Machine-learning estimates, not calculations

{"formula": "Pt (111) on KBr (001)", "xc": "ML-estimated r2SCAN+rVV10", "remark": "this method failed a lab check: a work of adhesion's change between two substrates", "ideal work of separation [J/m²]": 0.61}
{"formula": "Si (110) [Fd-3m]/BaF2 (111) [Fm-3m] junction", "xc": "ML-estimated r2SCAN+rVV10", "ideal work of separation [J/m²]": 0.84}
{"formula": "P63/mmc Tc(0001) on P6/mmm ThNi2(10-11)", "xc": "ML-estimated r2SCAN+rVV10", "ideal work of separation [J/m²]": 3.72}
{"formula": "Ir3Ge7 (110) [Im-3m]/PtIn2 (110) [Fm-3m] junction", "xc": "ML-estimated r2SCAN+rVV10", "ideal work of separation [J/m²]": 2}
{"formula": "I-42m Ag2ZnSnS4(001) on Pnnm InS(100)", "xc": "ML-estimated r2SCAN+rVV10", "ideal work of separation [J/m²]": 0.32}
{"formula": "Sr3Sn2O7 (100) [Cmcm]/LiF (100) [Fm-3m] junction", "xc": "ML-estimated r2SCAN+rVV10", "ideal work of separation [J/m²]": 0.62}
{"formula": "Nb2Se3 (10-1) [P2_1/m]/K2Te (110) [Fm-3m] junction", "xc": "ML-estimated r2SCAN+rVV10", "remark": "this method failed a lab check: work of separation", "ideal work of separation [J/m²]": 0.39}
{"formula": "PbTiO3 (100) [P4mm]/YSF (10-10) [P6_3/mmc] junction", "xc": "ML-estimated r2SCAN+rVV10", "ideal work of separation [J/m²]": 0.67}
{"formula": "TcP3 (100) [Pnma]/CaMoO4 (101) [I4_1/a] junction", "xc": "ML-estimated r2SCAN+rVV10", "ideal work of separation [J/m²]": 0.5}
{"formula": "Fm-3m NaBr(110) on P-4m2 AlInP2(112) [zincblende (110)]", "xc": "ML-estimated r2SCAN+rVV10", "ideal work of separation [J/m²]": 0.74}
{"formula": "Au (111) [Fm-3m]/V2B3 (010) [Cmcm] junction", "xc": "ML-estimated r2SCAN+rVV10", "ideal work of separation [J/m²]": 3.55}
{"formula": "Al3Sc (111) on Mo-terminated MoB2 (0001)", "xc": "ML-estimated r2SCAN+rVV10", "remark": "this method has passed no lab check, and failed one on pairs that react", "ideal work of separation [J/m²]": 3.92}